ML-r2SCAN meta-GGA predicts that amorphous H44Ag17C27N12 at 2.406 g/cm³ (remark: a learned potential made the glass) has a static dielectric constant of 10.1.
ML-r2SCAN meta-GGA predicts that monoclinic C1 Ca1 N2 O3 Ra1 Si1 (space group Cc) has a predicted band gap of 4.55 eV.
ML-HSE06 hybrid DFT gives v_Se in tetragonal Bi2 La6 S6 Se3 (space group I4̄2m) (remark: further charges may be stable) a transition level above valence band (0/-1) of 0.76 eV.
an ML model of a dielectric-dependent hybrid+SOC gives the PbZr₀.₂₅Ti₀.₇₅O₃/SrSnO₃ heterojunction, strained to KTaO₃ (001) (remark: this method failed a lab check) a hole barrier from the first layer into the second of 1.68 eV.
ML-r²SCAN+rVV10 predicts that monoclinic K2 Se3 Sn2 (space group C2/c) has a mean electron effective mass of 0.49 m_e.
ML-HSE06 hybrid DFT gives rhombohedral Ca3 Na1 O6 Ru1 (space group R3̄c) an electronic permittivity of 4.31.
ML-r²SCAN+D3 predicts that amorphous Sb29S71 (remark: a learned potential made the glass) has a formation energy of -0.10 eV/atom.
ML-HSE06+SOC predicts that the AlAs₀.₉₃₇₅Sb₀.₀₆₂₅/GaAs₀.₅Sb₀.₅ heterojunction, strained to GaSb (110) (remark: this method failed a lab check) has an electron barrier from the first layer into the second of -0.42 eV.
ML-r2SCAN meta-GGA predicts that triclinic In2 Ni2 Zn3 (space group P1̄) has a plasma frequency of 5.60 eV.
ML-r²SCAN, quasi-harmonic to first order gives tetragonal B2 Ge1 Ru5 Sc2 (space group P4/mbm) a mean linear thermal expansion at 300 K by r2SCAN of 8.0 10⁻⁶/K.
ML-r2SCAN meta-GGA gives the (101) face of tetragonal Ba3 N4 Si1 Sr1 (space group I4₁/a) a surface energy of 0.67 J/m2.
ML-r2SCAN meta-GGA gives the (112) face of tetragonal Mn2 Pd9 Zn1 (space group P4/mmm) a work function of 4.76 eV.